Estimated by a model fitted to DFT

| Compound | Theory | Remark | Work of separation [J/m²] |
|---|---|---|---|
| FeB(001) [Pnma] grown on Cu₃Au(111) [Pm3̄m] | ML-estimated r²SCAN+rVV10 | - | 2.74 |
| NbTe₂(201̄) [C2/m] grown on Hf₃Al₃C₅(0001) [P6₃/mmc] | ML-estimated r²SCAN+rVV10 | - | 1.6 |
| SrHg(110) [Pm3̄m] grown on YPt₃(100) [Pm3̄m] | ML-estimated r²SCAN+rVV10 | - | 3.1 |
| BaAg₅(112̄1) [P6/mmm] grown on NdZn(100) [Pm3̄m] | ML-estimated r²SCAN+rVV10 | - | 1.98 |
| FeNi₃(100) [Pm3̄m] grown on TiSe(101̄0) [P6₃/mmc] | ML-estimated r²SCAN+rVV10 | - | 3.28 |
| TaSe₃(001) [P2₁/m] grown on AlWO₄(201̄) [C2/m] | ML-estimated r²SCAN+rVV10 | this method failed a lab check: work of separation | 0.33 |
| Ni₃N(0001) [P6₃22] grown on Sr₂Ge(010) [Pnma] | ML-estimated r²SCAN+rVV10 | this method failed a lab check: work of separation | 2.47 |
| Ni(110) [Fm3̄m] grown on CuGaS₂(110) [I4̄2d] | ML-estimated r²SCAN+rVV10 | this method failed a lab check: work of separation | 2.25 |
| ScB₂(112̄0) [P6/mmm] grown on HfGe₂(010) [Cmcm] | ML-estimated r²SCAN+rVV10 | - | 3.11 |
| Cmcm BaZnOS(110) on Pmmn CrSBr(001) | ML-estimated r²SCAN+rVV10 | - | 0.35 |
| HfW₂(111) [Fd3̄m] grown on Si₂CN₄(100) [Aea2] | ML-estimated r²SCAN+rVV10 | this method failed a lab check: work of separation | 2.76 |
| ThN(100) [Fm3̄m] grown on NiSb₂(010) [Pnnm] | ML-estimated r²SCAN+rVV10 | - | 1.7 |
| Ca(111) on a Ti-ended Ti₂GaC(0001) substrate | ML-estimated r²SCAN+rVV10 | this method has passed no lab check, and failed one on pairs that react | 2.13 |